YAuF6 [Cmme], at 300 K
functional: ML-r2SCAN
median phonon lifetime (heat-carrying modes): 5.9 ps

monoclinic Al₄GeTe₃S₄ [P2₁/m], 300 K
functional: ML-r2SCAN
median phonon lifetime (heat-carrying modes): 22.3 ps

orthorhombic Ba₄O₄Te₂W [Amm2], 300 K
functional: ML-r2SCAN
median phonon lifetime (heat-carrying modes): 10.1 ps

tetragonal RbBaUO₄ [I4mm], 300 K
functional: ML-r²SCAN+U
median phonon lifetime (heat-carrying modes): 5.8 ps

trigonal La₆MnV₄Fe₂Ge₂S₂₂ [P3], 300 K
functional: ML-r2SCAN
median phonon lifetime (heat-carrying modes): 12.9 ps

YbBr3 [R-3], at 300 K
functional: ML-r²SCAN+U+rVV10
median phonon lifetime (heat-carrying modes): 10.9 ps

BaCaGa2Ni6O16 [Pc], at 300 K
functional: ML-r²SCAN+U
median phonon lifetime (heat-carrying modes): 11.6 ps

orthorhombic YZn₃As₃ [Ama2], 300 K
functional: ML-r²SCAN+rVV10
median phonon lifetime (heat-carrying modes): 10.3 ps

Ba2Na3Ce3Sn9S20 [P422], at 300 K
functional: ML-r²SCAN+rVV10
median phonon lifetime (heat-carrying modes): 10.1 ps

triclinic LaScN₂ [P1̄], 300 K
functional: ML-r2SCAN
median phonon lifetime (heat-carrying modes): 9.2 ps

rhombohedral Ca₃MgPdO₆ [R3̄c], 300 K
functional: ML-r2SCAN
median phonon lifetime (heat-carrying modes): 3.91 ps

orthorhombic SrLa₂CoO₆ [Cmmm], 300 K
functional: ML-r²SCAN+U
median phonon lifetime (heat-carrying modes): 4.3 ps

monoclinic Sr₂PaScAs₄ [P2/m], 300 K
functional: ML-r²SCAN+rVV10
median phonon lifetime (heat-carrying modes): 16.2 ps

rhombohedral LaCr(BO₃)₂ [R3̄], 300 K
functional: ML-r²SCAN+U
median phonon lifetime (heat-carrying modes): 5.8 ps

triclinic Ca₁₆V₁₅MoO₄₈ [P1̄], 300 K
functional: ML-r²SCAN+U
median phonon lifetime (heat-carrying modes): 4.7 ps

orthorhombic BaAl₂Se₄ [Ama2], 300 K
functional: ML-r2SCAN
median phonon lifetime (heat-carrying modes): 9.1 ps

orthorhombic Ca₃MgGeN₄ [Pnna], 300 K
functional: ML-r2SCAN
median phonon lifetime (heat-carrying modes): 8.4 ps

rhombohedral Ba₃Tb₃AlB₃RhO₁₅ [R3̄c], 300 K
functional: ML-r2SCAN
median phonon lifetime (heat-carrying modes): 10.9 ps

orthorhombic MgCl₂ [Pna2₁], 300 K
functional: ML-r²SCAN+rVV10
median phonon lifetime (heat-carrying modes): 4.5 ps

tetragonal KNaPrNO₅ [P4/nmm], 300 K
functional: ML-r2SCAN
median phonon lifetime (heat-carrying modes): 4.2 ps

FeO2 [P1], at 300 K
functional: ML-r²SCAN+U+rVV10
median phonon lifetime (heat-carrying modes): 7.1 ps

orthorhombic ZrSi₂N₄ [Pbca], 300 K
functional: ML-r2SCAN
median phonon lifetime (heat-carrying modes): 15.8 ps

orthorhombic MnZn₃Cd₈S₁₂ [Cmc2₁], 300 K
functional: ML-r2SCAN
median phonon lifetime (heat-carrying modes): 82 ps

rhombohedral Zn₂LiV₃O₈ [R3̄], 300 K
functional: ML-r²SCAN+U
median phonon lifetime (heat-carrying modes): 22.1 ps

Be3V6Ga2FeO16 [P21/c], at 300 K
functional: ML-r²SCAN+U
median phonon lifetime (heat-carrying modes): 17.7 ps

hexagonal BaCoSiO₄ [P6₃], 300 K
functional: ML-r²SCAN+U
median phonon lifetime (heat-carrying modes): 5.7 ps

monoclinic BiBO₃ [P2₁/m], 300 K
functional: ML-r2SCAN
median phonon lifetime (heat-carrying modes): 5.1 ps

trigonal Li₅AgMo₂Te₃Se₄ [P312], 300 K
functional: ML-r2SCAN
median phonon lifetime (heat-carrying modes): 9.1 ps

rhombohedral SrMgTe₂ [R3̄m], 300 K
functional: ML-r²SCAN+rVV10
median phonon lifetime (heat-carrying modes): 6.2 ps

tetragonal KAgS [P4/nmm], 300 K
functional: ML-r2SCAN
median phonon lifetime (heat-carrying modes): 2.11 ps

orthorhombic SnSr₄S₅ [Immm], 300 K
functional: ML-r²SCAN+rVV10
median phonon lifetime (heat-carrying modes): 7.0 ps

LiNiPdF6 [P42nm], at 300 K
functional: ML-r²SCAN+U
median phonon lifetime (heat-carrying modes): 5.2 ps